Rough figures, taken from calculations and perturbed at random.

Approximate DFT-r2SCAN predicts the vacancy formation energy for diffusion of silver-site vanadium via silver vacancies in fcc Ag (Fm-3m, no. 225) to be about 0.9 eV.
The approximate r2SCAN+rVV10 with HSE06 band edges result for the conduction band offset ΔE_c (positive if lower in Mo0.75W0.25Te2) of a LaOBr/W0.25Mo0.75Te2 van der Waals heterostructure is 1.0 eV.
Approximate DFT-r2SCAN puts the lowest energy found relative to the nearest-neighbour configuration for defects 4.81 Å apart in charge state -1 for a pair made of a strontium atom occupying a zirconium lattice site and a fluorine atom occupying an oxygen lattice site (SrZr–FO) in m-ZrO2 at 0.53 eV.
At the approximate DFT-r2SCAN level, the valence band offset ΔE_v (positive if lower in GaN) for the junction between the AlN layer and the underlying (0001)-oriented GaN is about -0.6 eV.
[approximate r2SCAN+rVV10 with HSE06 band edges] The conduction band offset ΔE_c (positive if lower in Cu2CdSiS4) for monoclinic YNbO4(22-1) grown on wurtz-stannite Cu2CdSiS4(010) is about 0.26 eV.
When a pair made of a nitrogen vacancy and an aluminum atom occupying a boron lattice site (VN–AlB) in h-BN (P63/mmc, no. 194) is treated with approximate DFT-HSE06, the binding energy of the complex (p-type limit, E_F = E_v, > 0 is attractive) is 2.33 eV.
Approximate DFT-HSE06 puts the ΔE_seg (GaAs bulk → interface) for Cu as an interstitial at the interface of GaAs on Ge(001) (1.55×10¹⁴ per cm²) (remark: another sort of site lies lower) at about -0.3 eV.
The approximate DFT-r2SCAN result for the migration barrier in all three dimensions of diffusion of gold-site niobium via gold vacancies in fcc Au (Fm-3m, no. 225) is 1.16 eV.
Result for Ga substituting for Ge in plane 3 (site 3, 2 Ge and 2 Si neighbors) at the a-Ti0.50(Si,Ge)0.50/Si0.5Ge0.5 interface, sample 10, approximate r2SCAN (VASP, relaxed) level, segregation energy E_seg from the bulk: -0.50 eV.
